Compound	Symmetry	Case	Method	Remark	Result
a-SiO₂/a-HfO₂ (oxide layer: 50% Be + 50% In)	-	-	ML-r2SCAN meta-GGA	a learned potential made the glass; this method failed a lab check; the HfO2 is largely crystalline	Vt shift -0.038 V
Cd₂HgTe₃	Cmc2₁	(110) surface, from the bulk band edges	ML-HSE06 hybrid DFT	-	ionisation energy 5.56 eV
VZn3 on AlGaN2(10-10)	-	-	ML-r2SCAN with HSE06 band edges	this method failed a lab check	n-SBH 1.90 eV
a-Al₂O₃/Ni₃Si interface	-	-	ML-r2SCAN meta-GGA	a learned potential made the glass; this method failed a lab check	effective work function 4.35 eV
InMgAgF₆	P4₂nm	-	ML-r2SCAN meta-GGA	-	optical dielectric constant 2.30
TaFe7Co24	Pm-3m	-	ML-r2SCAN meta-GGA	-	estimated band gap 0.00 eV
a-Ge₀.₁₁Sb₀.₀₃Te₀.₂₆S₀.₆	-	-	ML-r2SCAN+rVV10	a learned potential made the glass	formation energy -0.02 eV per atom
Bi₃La₄Se	P2/c	(010) surface	ML-r2SCAN+rVV10	-	work function Φ 3.28 eV
ordered SiTe₃.₅Se₀.₅As	P-1	-	ML-r2SCAN and r2SCAN+rVV10	-	εs 13.5
Ni₀.₄₁Ti₀.₃₁Mo₀.₂₈ metallic glass	-	-	ML-r2SCAN meta-GGA	a learned potential made the glass; the modulus is about 15% above a fully relaxed glass's	Young's modulus of elasticity 130 GPa
zinc tetracyanonickelate	P4₂/mcm	(111) surface, from the bulk band edges	ML-r2SCAN meta-GGA	-	ionisation energy 7.16 eV
junction between Si₁₋ₓGeₓ (x = 0.03125) and CdₓMg₁₋ₓS (x = 0.0625), strained to GaP (001)	-	-	ML-HSE06+SOC	this method failed a lab check	valence-band edge of Si₀.₉₆₈₇₅Ge₀.₀₃₁₂₅ above that of Cd₀.₀₆₂₅Mg₀.₉₃₇₅S 2.09 eV